{"compound": "NiV5", "space_group": "C2/m, No. 12", "method": "ML-r²SCAN, quasi-harmonic to first order", "mean linear thermal expansion at 300 K by r2SCAN [10⁻⁶/K]": 8.4}
{"compound": "non-crystalline Se69As24Si7", "method": "ML-r²SCAN+D3", "remark": "a learned potential made the glass", "formation energy [eV/atom]": -0.08}
{"compound": "CaPI3 bilayer", "method": "ML-r²SCAN+rVV10", "remark": "this method failed a lab check", "work of separation [J/m²]": 0.180}
{"compound": "NbGa3–c-BN (110) interface", "method": "ML-r²SCAN with HSE06 band edges", "remark": "this method failed a lab check", "electron barrier [eV]": 2.82}
{"compound": "K3PrUTe7", "space_group": "P6/mmm", "method": "ML-HSE06", "remark": "4f levels left out", "estimated band gap [eV]": 0.00}
{"compound": "Ta3Sn–GaAs (110) interface", "method": "ML-r2SCAN", "interface energy [J/m²]": 0.81}
{"compound": "Rh2TaSr8N5O4", "space_group": "P3_121, No. 152", "system": "(01-11) surface", "method": "ML-r2SCAN", "surface energy [J/m2]": 0.85}
{"compound": "InAs/In0.75Al0.25As0.1875P0.8125 heterostructure, pseudomorphic on AlAs(001)", "method": "ML-HSE06+SOC", "remark": "this method failed a lab check", "electron barrier from the first layer into the second [eV]": 0.74}